Learned estimates of DFT results for real and hypothetical materials (not calculations)

ML-HSE06 hybrid DFT gives glassy SbTeSe (atomic ratio Sb:Te:Se = 12:66:22) (remark: a learned potential made the glass) an estimated gap without tail states of 1.2 eV. ML-HSE06 hybrid DFT gives glassy GaGeTe (atomic ratio Ga:Ge:Te = 7:41:52) (remark: a learned potential made the glass) an estimated gap without tail states of 1.3 eV. ML-HSE06 hybrid DFT gives glassy AsTeSe (atomic ratio As:Te:Se = 15:16:69) (remark: a learned potential made the glass) an estimated gap without tail states of 1.8 eV. ML-HSE06 hybrid DFT predicts that amorphous Ta61Si23Y8Sr8 oxide (remark: a learned potential made the glass) has an estimated gap with tail states of 4.9 eV. ML-r²SCAN+D3 predicts that glassy GeSiSbTeSe (atomic ratio Ge:Si:Sb:Te:Se = 32:6:2:13:47) (remark: a learned potential made the glass) has an estimated gap without tail states of 1.4 eV. ML-r2SCAN meta-GGA predicts that glassy Sr22.4Si21.6O37N19 (remark: a learned potential made the glass) has an estimated gap with tail states of 2.8 eV. ML-r²SCAN+D3 gives glassy GeSeS (atomic ratio Ge:Se:S = 30:62:8) (remark: a learned potential made the glass) an estimated gap without tail states of 1.8 eV. ML-HSE06 hybrid DFT gives glassy Y16.1Si13La5Mg4.2O61.8 (remark: a learned potential made the glass) an estimated gap with tail states of 5.5 eV. ML-HSE06 hybrid DFT predicts that glassy Na28.6Ga13Y10.4O45.1N2.9 (remark: a learned potential made the glass) has an estimated gap with tail states of 3.6 eV. ML-HSE06 hybrid DFT predicts that glassy Si15.5Ta10.4Ti5.7O68.4 (remark: a learned potential made the glass) has an estimated gap with tail states of 4.7 eV. ML-r²SCAN+D3 gives a-As₇₀Ga₂₆S₄ (remark: a learned potential made the glass) an estimated gap without tail states of 1.5 eV. ML-HSE06 hybrid DFT predicts that amorphous Si56Mg44 oxide (remark: a learned potential made the glass) has an estimated gap with tail states of 5.4 eV.